Predictions of a model fitted to DFT.

Calculations on orthorhombic In$_4$Fe$_2$Sn$_3$Se$_{11}$S$_2$ in No. 19 with ML-hybrid DFT (HSE06) yield an ε$_∞$ of 8.1. With ML-DFT (r2SCAN), we obtain for orthorhombic Ga$_3$HfCN$_3$ in No. 31 an ε$_∞$ of 6.44.